Estimates for ideal, clean interfaces

Calculations on tetragonal CuAu(101) on hexagonal Tm(0001) with surrogate r2SCAN+rVV10 yield an ideal work of separation (W_sep) of 3.5 J/m^2.
With surrogate r2SCAN+rVV10, we obtain for tetragonal TiAl3(001) on cubic MnS(100) (remark: this method failed a lab check: work of separation) an ideal work of separation (W_sep) of 2.14 J/m^2.
Calculations on B2 PrMg(100) on trigonal TiTe2(0001) with surrogate r2SCAN+rVV10 yield an ideal work of separation (W_sep) of 1.64 J/m^2.
With surrogate r2SCAN+rVV10, we obtain for tetragonal CrO2(101) on hexagonal ZrB2(11-20) an ideal work of separation (W_sep) of 3.23 J/m^2.